ML estimates for real and hypothetical materials (not calculations)

Calculations on Ca5Ga2P6 (Pbam) with ML-r2SCAN yield a F_vib(298 K) of -3 meV atom⁻¹. With ML-r2SCAN, we obtain for RbK2AuO2 (Pmma) a F_vib(298 K) of -30 meV atom⁻¹. With ML-r2SCAN, we obtain for cubic Cs2PdH6 (Fm-3m, no. 225) a F_vib(298 K) of 97 meV atom⁻¹. Calculations on hexagonal RhAl3 (P63/mmc, no. 194) with ML-r2SCAN yield a F_vib(298 K) of 9 meV atom⁻¹. Calculations on monoclinic Be3AlCrVO8 (P21/m, no. 11) with ML-r2SCAN+U yield a F_vib(298 K) of 86 meV atom⁻¹. Calculations on rhombohedral AuAlGe (R3m, no. 160) with ML-r2SCAN yield a F_vib(298 K) of -35 meV atom⁻¹. Calculations on rhombohedral ZnBeTeSe (R3m, no. 160) with ML-r2SCAN+rVV10 yield a F_vib(298 K) of -9 meV atom⁻¹. Calculations on CsAlGeO4 (Pna21) with ML-r2SCAN yield a F_vib(298 K) of 34 meV atom⁻¹. With ML-r2SCAN, we obtain for rhombohedral Na3Li3CdCl8 (R-3m, no. 166) a F_vib(298 K) of -24 meV atom⁻¹. With ML-r2SCAN, we obtain for RbBiO2 (C2/c) a F_vib(298 K) of -16 meV atom⁻¹. Calculations on tetragonal dicobalt arsenide (P4/nmm, no. 129) with ML-r2SCAN yield a F_vib(298 K) of -12 meV atom⁻¹. With ML-r2SCAN, we obtain for NaAuF4 (I4/mcm) a F_vib(298 K) of 4 meV atom⁻¹. Calculations on Ba4Co7Ge6 (P21/c) with ML-r2SCAN yield a F_vib(298 K) of -33 meV atom⁻¹. With ML-r2SCAN, we obtain for Cs4In4Si4O15 (P1) a F_vib(298 K) of 31 meV atom⁻¹. Calculations on Ca2Sm3FeMo3O14 (P-1) with ML-r2SCAN+U yield a F_vib(298 K) of 32 meV atom⁻¹. With ML-r2SCAN+rVV10, we obtain for FeTaS3 (P21/m) a F_vib(298 K) of 3 meV atom⁻¹.